amorphous In-W-O (cation ratio In:W = 76:24) was studied in ML-r2SCAN with HSE06's shift (remark: a learned potential made the glass; this method failed a lab check), where its predicted Tauc-plot optical bandgap equals 3.4 eV.
Ni3Nb2Se8 (No. 64) was studied in ML-PBEsol+U, where its static dielectric constant ε0 equals 16.